About these data: all values are estimated by a machine-learned model of the named method and are neither calculated nor measured. Some random noise has been added.

ML-r2SCAN puts the relaxed work of separation for the In(101)-on-ZnO(11-20) (wurtzite structure) interface carrying C at an areal density of 7.8 nm^-2 (remark: not checked against measurements) at 0.2 J/m2.
Checked the ML-r2SCAN+rVV10 relaxed separation work (lower of the values for leaving the impurity on the film or on the substrate) for a layer of Bi(0001) on a substrate of Ga2O3(100) (β-gallia structure) with 0.83 ML of F sandwiched between them (remark: this method failed a lab check: a work of adhesion's change between two substrates) and got about 0.5 J/m².
Modelling Ta(110) deposited over an amount of F equivalent to 1.00 ML on AlF3(01-12) (rhombohedral trifluoride structure) (remark: not checked against measurements) with ML-r2SCAN, one finds that the relaxed film-substrate work of separation is about 0.9 J/m².
Estimated interfacial work of separation (both surfaces relaxed, impurity retained by the one that binds it more strongly) for Tl(0001) deposited over 7.5 atoms of H per square nanometre on ζ-Fe2N-type Mo2C(110) (remark: not checked against measurements) (ML-r2SCAN): about 0.93 J/m².
Property: relaxed separation energy per unit area; system: Sb(0001) in contact with La2SiO5(100) (X1 oxyorthosilicate structure) across an interface containing 1.9e14 atoms/cm² of C (remark: this method failed a lab check: a work of adhesion's change between two substrates); ML-r2SCAN+rVV10 value: 0.6 J/m2.
For the Pd(111)/α-cristobalite-type SiO2(101) boundary decorated with Cl at an areal density of 6.1 nm^-2 (remark: this method failed a lab check: a work of adhesion's change between two substrates), the relaxed work of separation (cost per unit area of detaching the film, with the impurity on the more favourable face) at the ML-r2SCAN+rVV10 level of theory is 0.22 J/m².
For Ti(0001) in contact with Ga-ended 211 MAX-type Ti2GaC(0001) across an interface containing F at 1.14 monolayer coverage (remark: not checked against measurements), ML-r2SCAN gives the relaxed adhesion energy (work per area to split the interface, minimized over which surface keeps the impurity) as 0.1 J/m2.
The entry for the Bi(0001)/Mo-ended MoB2(0001) (rhombohedral MoB2 structure) interface with 7.2e14 atoms/cm² of F (remark: this method has passed no lab check, and failed one on pairs that react) records the ML-r2SCAN+rVV10 relaxed interfacial work of separation as about 0.5 J/m2.
If you need the work of separation after relaxation for the Cu(001)/Ti-ended aluminium diboride-type TiB2(0001) boundary decorated with 1.3e15 N atoms per square centimetre (remark: this method has passed no lab check, and failed one on pairs that react), ML-r2SCAN+rVV10 gives 3.03 J/m².
For Os(0001)/W-ended WC(0001) (tungsten carbide structure) with 0.46 ML of O between film and substrate (remark: this method has passed no lab check, and failed one on pairs that react), the ML-r2SCAN+rVV10 separation energy per unit area (after relaxation, impurity kept on the side that minimizes the energy) is about 2.3 J/m2.
With exchange and correlation described by ML-r2SCAN, the impurity-modified work of separation for a layer of Cu(001) on a substrate of FeSi-type CoSi(110) with 3.7 atoms/nm² of O sandwiched between them (remark: not checked against measurements) is 1.4 J/m2.
ML-r2SCAN+rVV10 work of adhesion (energy per area to part the interface into relaxed surfaces, leaving the impurity where the energy is lower) for an overlayer of Sn(100) on B-ended ScB2(0001) (aluminium diboride structure) with Zr at 2.7 atoms per nm² at the buried interface (remark: this method has passed no lab check, and failed one on pairs that react): 2.3 J/m².
The entry for Co(0001) deposited over Si at 13.8 atoms per nm² on Al-ended Ti2AlC(0001) (211 MAX structure) (remark: not checked against measurements) records the ML-r2SCAN separation energy per unit area (after relaxation, impurity kept on the side that minimizes the energy) as about 2.5 J/m2.
